{"compound": "monolayer GaSe on Ca2N", "method": "ML-r2SCAN+rVV10", "W_ad (unrelaxed) [J/m2]": 1.47}
{"compound": "yttrium hafnium titanium nitride Y3Hf5Ti10N15", "space_group": "P-3", "method": "ML-r²SCAN", "modulus of rigidity (G) [GPa]": 145}
{"compound": "MgGeAs2", "space_group": "I-42d", "system": "Sb on Ge's site", "method": "an ML model of the study of a defect (r2SCAN, against HSE06's band edges)", "remark": "further charges may be stable", "E_form (mid-gap Fermi level, growth conditions favoring the defect) [eV]": 0.82}
{"compound": "PtCr7Nb3Ta8C17", "space_group": "P-3m1", "method": "ML-r²SCAN", "estimated energy gap [eV]": 0.00}
{"compound": "KTlSe2H2(211)", "space_group": "I4/m", "method": "ML-r²SCAN", "adsorption energy of CO calculated with the r²SCAN functional [eV]": -0.26}
{"compound": "Nb3Te (110)/RbBr (100) stack", "method": "ML-r2SCAN+rVV10 with HSE06 band edges", "remark": "this method failed a lab check", "φ_Bn [eV]": 0.62}
{"compound": "manganese copper silver fluoride MnCu8Ag3F21", "space_group": "C2/m", "method": "ML-HSE", "estimated energy gap [eV]": 2.29}
{"compound": "PbTiO3/BaZrO3 on NdScO3(001)", "method": "an ML model of a dielectric-dependent hybrid+SOC", "remark": "this method failed a lab check", "valence band offset E_v(PbTiO3) − E_v(BaZrO3) [eV]": 1.42}
{"compound": "LuHO homobilayer", "method": "ML-r2SCAN+rVV10", "remark": "this method failed a lab check", "separation work [J/m2]": 0.504}
{"compound": "barium antimonide Ba5Sb4", "space_group": "Cmce", "system": "boron atom occupying an antimony lattice site (B_Sb)", "method": "ML-HSE", "remark": "further charges may be stable", "(+1/0) defect level above the top of the valence band [eV]": 0.23}
{"compound": "SiO2/HfO2 (amorphous, oxide dipole layer with Ag/Zr = 75/25)", "method": "ML-r²SCAN", "remark": "a learned potential made the glass; this method failed a lab check; the HfO2 is largely crystalline", "ΔV_th [V]": -0.843}
{"compound": "WMo2O7", "space_group": "P212121", "method": "ML-r²SCAN", "average linear thermal expansion coefficient at 300 K [×10⁻⁶ K⁻¹]": 4.0}
{"compound": "Sn2Al4Be10CaN14", "space_group": "P-1", "method": "ML-r²SCAN", "estimated energy gap [eV]": 3.30}
{"compound": "Li2Cd6Si5O17", "space_group": "P-43m", "method": "ML-r²SCAN", "enthalpy of formation [eV per atom]": -2.27}
{"compound": "HfMgTiSn intermetallic", "space_group": "Cm", "system": "neutral titanium vacancy (V_Ti), under titanium-rich conditions", "method": "ML-r²SCAN", "formation energy [eV]": 1.27}
{"compound": "HfOs on BP(001)", "method": "ML-r²SCAN", "interfacial energy σ [J/m2]": 1.36}
{"compound": "Ba3Sr9Bi4I4Br8", "space_group": "C2/m", "system": "interstitial Zn", "method": "an ML model of the study of a defect (r2SCAN, against HSE06's band edges, with one trapped carrier's self-interaction removed)", "remark": "further charges may be stable", "E_form (mid-gap Fermi level, growth conditions favoring the defect) [eV]": 1.43}
{"compound": "AgZnInSe3", "space_group": "Cm", "system": "Ag vacancy", "method": "ML-DD-RSH-CAM", "remark": "further charges may be stable", "(+1/0) defect level above the top of the valence band [eV]": 0.01}
{"compound": "strontium calcium zirconium boride SrCaZrB", "space_group": "P4/mmm", "method": "ML-r²SCAN", "modulus of rigidity (G) [GPa]": 21.3}
{"compound": "MnAl2Sn intermetallic", "space_group": "Cmcm", "system": "(150) surface", "method": "ML-r²SCAN", "surface energy per unit area [J/m2]": 0.84}
{"compound": "ZnCu2SiS4", "space_group": "I-42m", "method": "ML-r2SCAN+rVV10 and HSE06", "electronic part of the relative permittivity (ε_el)": 6.11}
{"compound": "Ir2PoO6", "space_group": "C2/m", "method": "ML-r2SCANh", "remark": "without LO-TO splitting", "highest Γ-point phonon frequency [cm-1]": 679}
{"compound": "indium aluminum selenide InAl4Se7", "space_group": "Pmn21", "method": "ML-r²SCAN", "high-frequency dielectric constant ε_∞ (r2SCAN)": 5.85}
{"compound": "SrIr3Si2", "space_group": "Imma", "method": "ML-r²SCAN", "modulus of rigidity (G) [GPa]": 104}